Please note that all values here are machine-learned estimates of the indicated method's results, not actual calculations or measurements. Some random noise has been added.

System: silicon-I containing one molybdenum atom in an interstitial position attached to a dopant-vacancy complex of composition Te2V; functional: ML-predicted DFT-HSE06; interstitial detachment energy (cost of moving the added interstitial far from the cluster, all species neutral): about 1.9 eV.
The ML-predicted DFT-HSE06 prediction for the interstitial-to-cluster binding energy of diamond cubic Si (Fd-3m) containing the silver interstitial attached to the dopant-decorated vacancy PV (remark: all defects neutral) is 4.3 eV.
Entry for an interstitial vanadium atom neighboring an interstitial hafnium atom in zinc-blende SiGe (an ordered alloy): ML-predicted DFT-HSE06 pair binding energy (> 0 is attractive) for neutral defects = 1.2 eV.
Note on the vacancy-centred Zn2V cluster in α-Ge with an interstitial oxygen atom attached: interstitial trapping energy (energy before capture minus energy after, neutral charge states throughout) with ML-predicted DFT-HSE06 is 2.23 eV.
What does ML-predicted DFT-HSE06 give for the interstitial binding energy (relative to the existing neutral cluster and a distant neutral interstitial, positive if bound) of the Be4V complex in diamond cubic Si (Fd-3m) with an extra copper atom between lattice sites attached? about 2.1 eV.
ML-predicted DFT-HSE06 predicts the binding energy (positive if they attract) (between neutral defects) for a complex of the Li interstitial and the S interstitial in diamond-cubic germanium (Fd-3m) to be 0.95 eV.
ML-predicted DFT-HSE06 puts the binding energy (positive if they attract) (between neutral defects) for the complex formed by germanium-site oxygen and germanium-site arsenic in zinc-blende SiGe (ordered alloy structure) at 0.51 eV.
The ML-predicted DFT-HSE06 result for the interstitial trapping energy of a cluster of one As substituted next to a vacancy in diamond-cubic germanium (Fd-3m) after capturing an extra aluminum atom between lattice sites (remark: all defects neutral) is 5.6 eV.
